Surrogate-model predictions

When Cd on the Hf sublattice next to an interstitial Li atom in monoclinic HfO2 (P21/c) is calculated with ML-estimated HSE06 (remark: shallow levels aren't counted), the +1/0 level relative to the VBM is 0.83 eV.
When interstitial Pt in charge state +2 in MoS2 (P63/mmc) (bulk 2H) is calculated with ML-predicted r2SCAN, the migration enthalpy is 1.16 eV.
We ran estimated HSE06 on the Cr_i-F_i pair in wurtzite GaN and found that its binding energy (attraction positive) for Cr_i(+2) + F_i(0) → Cr_i–F_i(+2) is 1.62 eV.
We ran estimated HSE06 on the Hf_Zr-Cu_i pair in zircon, ZrSiO4 and found that its neutral complex dissociation energy is 0.45 eV.
When the Be_Si substitutional defect directly beside the P_Si substitutional defect in beta-Si3N4 (P63/m) is calculated with surrogate HSE06 (remark: shallow levels aren't counted), the transition level above valence band (-1/-3) is 5.01 eV.
We ran ML-predicted HSE06 on substitutional Ni on the Hf site adjacent to Y at a site normally held by Hf in hafnon, HfSiO4 and found that its charge-neutral pair binding energy is 0.55 eV.
When an interstitial Fe atom and the Zn_Si substitutional defect side by side in diamond cubic Si (Fd-3m) is calculated with ML-predicted HSE06 (remark: shallow levels aren't counted), the ε(+1/0) referenced to the valence band edge is 0.15 eV.
We ran estimated r2SCAN on the 0 state of interstitial S atoms in hexagonal La2O3 and found that its migration barrier is 0.88 eV.
When the nearest-neighbour configuration of the Be_Ge substitutional defect and P at a site normally held by Ge in germanium is calculated with ML-estimated HSE06, the neutral binding energy is 1.49 eV.
When the first-neighbour pair formed by P substituting for O and Zn on the Al sublattice in corundum (Al2O3) is calculated with ML-estimated HSE06 (remark: shallow levels aren't counted), the position of the +3/+2 level above the VBM is 1.59 eV.
We ran ML-HSE06 on a complex of I on the N site and Si on the N site in wurtzite AlN (P63mc) and found that its binding energy (positive if they attract) (I_N(0) + Si_N(-1) → I_N–Si_N(-1)) is 0.54 eV.
We ran ML-estimated r2SCAN on diffusing Mo interstitials in the +2 charge state in In2O3 (Ia-3) (bixbyite) and found that its migration barrier is 1.65 eV.
When Ba occupying one In site next to Hf occupying one In site in zinc-blende InP is calculated with estimated HSE06 (remark: shallow levels aren't counted), the energy of the +1/0 transition below the conduction band bottom is 1.27 eV.
When C substituting for Ga directly beside an extra Ga atom between lattice sites in β-Ga2O3 is calculated with surrogate HSE06 (remark: shallow levels aren't counted), the ε(+4/+2) above the valence band maximum is 2.53 eV.
We ran ML-predicted HSE06 on the Nb_Zr-Be_i pair in monoclinic ZrO2 (P21/c) and found that its binding energy (positive if they attract) (Nb_Zr(+1) + Be_i(+2) → Nb_Zr–Be_i(+3)) is -0.2 eV.
When Se at a site normally held by O and Li occupying one Ge site side by side in rutile GeO2 is calculated with estimated HSE06, the binding energy (positive if they attract) (Fermi level at mid-gap) is 2.08 eV.
We ran ML-predicted HSE06 on the first-neighbour pair formed by Cd on the Si sublattice and C on the O sublattice in alpha-quartz SiO2 (P3221) and found that its binding energy (positive if they attract) (C_O(0) + Cd_Si(-2) → C_O–Cd_Si(-2)) is 0.08 eV.
When Si on Se's site next to interstitial Li in zinc-blende ZnSe (F-43m) is calculated with ML-estimated HSE06, the complex binding energy, Si_Se(-2) + Li_i(+1) → Si_Se–Li_i(-1) is 1.1 eV.
We ran ML-r2SCAN on substitutional Pd on the Ir sublattice diffusing with a Ir vacancy in fcc Ir and found that its long-range migration barrier is 2.48 eV.
We ran ML-HSE06 on an extra, interstitial H atom beside Hf in place of one Si atom in Si2N2O (Cmc21) and found that its binding energy (positive if they attract) (Fermi level at the valence band's top) is 0.48 eV.
We ran ML-predicted HSE06 on a Be_C substitution paired with chlorine on the carbon site in 4H-SiC and found that its binding energy at E_F = the conduction band's bottom is 0.7 eV.
When F on interstitial sites carrying total charge +1 in GaAs (F-43m) (zinc-blende) is calculated with estimated r2SCAN, the migration barrier is 1.54 eV.
We ran estimated r2SCAN on the Zr interstitial, q = +1 in BAs (F-43m) (zinc-blende) and found that its long-range migration barrier is 2.19 eV.
We ran ML-estimated HSE06 on migration of interstitial Mo in ZnTe (F-43m) (zinc-blende, charge +2) and found that its migration energy is 1.1 eV.